Within ML-DFT-r2SCAN, the (21-31) surface of Al3Ag2Gd [P6/mmm, #191] is found to have a surface energy of 1.28 J/m2.
ferroelectric orthorhombic ZrO2(110) covered by cubic Cu3TaS4(110) was studied in ML-r2SCAN+rVV10 with HSE06 band edges, where its valence offset (film less substrate) equals 2.18 eV.
Pb3Ga3Zn6LuO18 [P-1, #2] was studied in ML-DFT-r2SCAN, where its shear modulus equals 52 GPa.
Within ML-GW (G₀W₀@HSE06), GaScZn3O6 [P2, #3] is found to have a predicted band gap of 4.68 eV.
Al and V on each other's sites in LaZn2Al2V [P4/mmm] (charge: 0) was studied in ML-DFT-r2SCAN, where its energy to exchange two nearby atoms equals 0.94 eV.
The (11-23) surface of AuTa3C2 [P6_3/mmc, #194] was studied in an ML model of the study of adsorption in HSE06+D4 (starting from r2SCAN's structures), where its adsorption energy of H by HSE06+D4 equals -1.13 eV.
the interface of PbSnO3 with KTaO3, coherently strained to (001)-oriented LaYO3 was studied in an ML model of a dielectric-dependent hybrid with spin–orbit coupling (remark: this method failed a lab check), where its electron barrier from the first layer into the second equals 0.20 eV.
Within ML-r2SCAN+U, the (10-1) surface of Be2NiMnAl2O8 [P21/c] is found to have an ionization energy of 6.27 eV.
Within ML-DFT-r2SCAN, a neutral missing tin atom (v_Sn) in SnHfRh2 [Fm-3m, #225] (tin chemical potential at its upper limit) is found to have a defect formation energy of 2.02 eV.
Within ML-r2SCAN with HSE06 band edges, ScSb on β-Ga2O3(001) (remark: this method failed a lab check) is found to have an electron barrier of -0.08 eV.
the interface of AlxGa1−xN (x = 0.0625) with In0.1875Al0.375Ga0.4375N, coherently strained to (10−10)-oriented GaN was studied in ML-HSE06 with spin–orbit coupling (remark: this method failed a lab check), where its hole barrier from the first layer into the second equals 0.03 eV.
Within ML-r2SCAN+rVV10, Ac2Te3As2Se3 [Pnma] is found to have a bulk modulus of 45.3 GPa.
The (001) surface of Hg5NdCe2 [Cmcm, #63] was studied in ML-DFT-r2SCAN, where its work function equals 3.32 eV.
Within ML-HSE06 on a learned potential's paths, Sn migration by the vacancy mechanism in CaSnSiO5 [C2/c] (charge: 2, path: the easiest) is found to have a migration barrier of 1.90 eV.
Si23.5Al7.6B6.8O49.1N13 glass was studied in ML-r2SCAN with HSE06's shift (remark: a learned potential made the glass; this method failed a lab check), where its predicted Tauc gap equals 5.85 eV.
Mg as a dilute alloying solute in face-centered cubic Au was studied in ML-DFT-r2SCAN, where its heat of solution from its element equals -1.63 eV.
Zn6HfY5 [Immm, #71] was studied in ML-DFT-r2SCAN, where its shear modulus equals 39.7 GPa.
Within ML-r2SCAN+rVV10, Ir2Sn3Se3 [R-3, #148] is found to have a mean electron mass of 0.52 m_e.
Cu(001) on MoB(110) (α-MoB structure) was studied in ML-r2SCAN+rVV10 (remark: this method failed a lab check), where its work of separation equals 3.42 J/m².
Within an ML model of a dielectric-dependent hybrid with spin–orbit coupling, the interface of LaGaO3 with LaAlxY1−xO3 (x = 0.5), coherently strained to (001)-oriented SrHfO3 (remark: this method failed a lab check) is found to have a hole barrier from the first layer into the second of 0.08 eV.
In0.6875Ga0.3125As0.75Sb0.25/In0.6875Al0.3125As on GaAs(001) was studied in ML-HSE06 with spin–orbit coupling (remark: this method failed a lab check), where its hole barrier from the first layer into the second equals 0.54 eV.
Ca6TiO8 [Fm-3m] was studied in ML-DFT-r2SCAN, where its static permittivity equals 14.7.
Within ML-DFT-r2SCAN, the interface between Ti3Hf and amorphous HfO2, with 4.5 interfacial O atoms per nm² (remark: a learned potential made the glass; this method failed a lab check) is found to have an effective work function of 3.57 eV.
Interstitial O in Ga7LuO12 [P-1] was studied in ML-r2SCAN with HSE06 band edges (remark: further charges may be stable), where its transition level above valence band (+1/0) equals 1.19 eV.